Estimates, from a fitted model

Columns: ML-estimated lattice constant a [ångströms]; ML-estimated formation enthalpy per atom [eV atom⁻¹]; ML-estimated bulk modulus [GPa]; ML-estimated shear modulus μ [gigapascals]
Ca4Ta2O9 (space group P-3c1): 5.742, -3.37, 125, 66
Ba3EuAl24Ni8 (space group Pm-3m): 8.48, -0.44, 86, 57
SrKSiO3F (space group P-62m): 6.68, -3.25, 65, 32.7
ScFe2Nb2C (space group I4/mmm): 4.744, -0.39, 188, 81
K2La2Ir3O10 (space group I4/mmm): 4.559, -1.97, 128, 49.4
Lu0.4Tb0.6VO4 (space group I41/amd): 7.17, -3.16, 133, 52
Cs2LiCoC6N6 (space group Fm-3m): 10.21, -0.20, 28.3, 13.7
LiCo0.78Al0.22O2 (space group R-3m): 3.122, -1.98, 154, 85
BaCo0.4Mn1.6As2 (space group I4/mmm): 4.107, -0.79, 52, 33.3